Estimates for ideal, clean interfaces

I4/mmm MoSi2(001) on Fm-3m Ag(100) | ML-r²SCAN+rVV10 | work of separation 2.23 J/m²
cubic CuBr(111)A covered by trigonal La₂O₃(01-11) | ML-r²SCAN+rVV10 | work of separation 0.76 J/m²
scheelite CaWO₄(001) covered by B2 YAg(110) | ML-r²SCAN+rVV10 (remark: this method failed a lab check: work of separation) | work of separation 1.3 J/m²
cubic ZnS(110) covered by orthorhombic LiB₃O₅(100) | ML-r²SCAN+rVV10 | work of separation 0.8 J/m²
orthorhombic Cu₂SnTe₃(010) covered by hexagonal Be(0001) | ML-r²SCAN+rVV10 | work of separation 0.98 J/m²
rhombohedral RbTbSe₂(10-14) covered by cubic PbSe(110) | ML-r²SCAN+rVV10 | work of separation 0.51 J/m²
orthorhombic V₆Si₅(010) covered by tetragonal Hf₃Si₂(110) | ML-r²SCAN+rVV10 | work of separation 4.44 J/m²
rhombohedral RbSmSe₂(10-14) covered by fcc Al(100) | ML-r²SCAN+rVV10 (remark: this method failed a lab check: work of separation) | work of separation 0.58 J/m²
rhombohedral TlBiTe₂(0001) covered by cubic Li₃Sb(111) | ML-r²SCAN+rVV10 | work of separation 0.66 J/m²
orthorhombic Ag₂SO₄(001) covered by trigonal HfTe₂(0001) | ML-r²SCAN+rVV10 (remark: this method failed a lab check: work of separation) | work of separation 0.43 J/m²
rhombohedral As(0001) covered by cubic ScAs(100) | ML-r²SCAN+rVV10 | work of separation 0.53 J/m²
Pmmn TaNi3(010) on P4/nmm BiOCl(001) | ML-r²SCAN+rVV10 (remark: this method failed a lab check: work of separation) | work of separation 1.04 J/m²
P-62m Pd2Ge(10-10) on Im-3m Li(110) | ML-r²SCAN+rVV10 | work of separation 2.3 J/m²
P6422 TaSi2(0001) on P-3m1 HfS2(0001) | ML-r²SCAN+rVV10 (remark: this method failed a lab check: work of separation) | work of separation 0.74 J/m²
orthorhombic CaBr₂(010) covered by cubic SnTe(100) | ML-r²SCAN+rVV10 | work of separation 0.32 J/m²
hexagonal MoS₂(0001) covered by hexagonal AlB₂(10-11) | ML-r²SCAN+rVV10 (remark: this method failed a lab check: work of separation) | work of separation 0.46 J/m²
cubic RbCl(110) covered by orthorhombic Ca₃SiO(100) | ML-r²SCAN+rVV10 | work of separation 0.52 J/m²
cubic ThN(100) covered by hexagonal Re(10-10) | ML-r²SCAN+rVV10 | work of separation 2.88 J/m²
orthorhombic KO(111) covered by orthorhombic Ru₅Si₃(100) | ML-r²SCAN+rVV10 (remark: this method failed a lab check: work of separation) | work of separation 1.26 J/m²
I4/mmm Y2BiO2(001) on P63/mmc Hf(0001) | ML-r²SCAN+rVV10 | work of separation 2.99 J/m²
hexagonal Ru(10-10) covered by tetragonal HfH₂(101) | ML-r²SCAN+rVV10 | work of separation 4.07 J/m²
Pm-3m Fe4N(110) on I4/mcm CoSn2(110) | ML-r²SCAN+rVV10 | work of separation 3.55 J/m²
hexagonal Pd₂Si(11-21) covered by marcasite-type NiSb₂(010) | ML-r²SCAN+rVV10 | work of separation 1.54 J/m²
Pm-3m Ni3Si(111) on P63/mmc CaIn2P2(0001) | ML-r²SCAN+rVV10 (remark: this method failed a lab check: work of separation) | work of separation 2.39 J/m²
trigonal Sc₂C(01-11) covered by tetragonal MoSi₂(001) | ML-r²SCAN+rVV10 | work of separation 3.78 J/m²
P63/mmc SrCuAs(0001) on P-62m CaAgAs(10-10) | ML-r²SCAN+rVV10 | work of separation 1.71 J/m²
Pm-3m SmRh(111) on P-3m1 Ba5Ta4O15(0001) | ML-r²SCAN+rVV10 (remark: this method failed a lab check: work of separation) | work of separation 1.67 J/m²
GaPO₄(01−12) covered by Ta(110) | ML-r²SCAN+rVV10 (remark: this method failed a lab check: a work of adhesion's change between two substrates) | work of separation 2.31 J/m²
hexagonal NbSe₂(0001) covered by hexagonal Ru₂B₃(10-12) | ML-r²SCAN+rVV10 | work of separation 1.52 J/m²
tetragonal CuAu(001) covered by cubic MgAu(110) | ML-r²SCAN+rVV10 | work of separation 2.62 J/m²
Al-terminated Ti₃AlC₂(0001) covered by CuPd(110) | ML-r²SCAN+rVV10 (remark: this method has passed no lab check, and failed one on pairs that react) | work of separation 3.98 J/m²
monoclinic Ni₃Sn₄(20-1) covered by orthorhombic Mo₂C(010) | ML-r²SCAN+rVV10 | work of separation 3.29 J/m²